Estimated by a model fitted to DFT

* Cu (110) [Fm-3m]/RbTbSe<sub>2</sub> (10-14) [R-3m] interface: ML-predicted r²SCAN+rVV10 (remark: this method failed a lab check: work of separation) work of separation 0.97 J/m²
* W<sub>2</sub>C (101) [Pbcn]/AuZn (110) [Pm-3m] interface: ML-predicted r²SCAN+rVV10 work of separation 3.27 J/m²
* HfB<sub>12</sub> (111) [Fm-3m]/Ni (111) [Fm-3m] interface: ML-predicted r²SCAN+rVV10 work of separation 5.4 J/m²
* P6/mmm YB2(10-11) on Cmc21 MoP2(010): ML-predicted r²SCAN+rVV10 work of separation 2.52 J/m²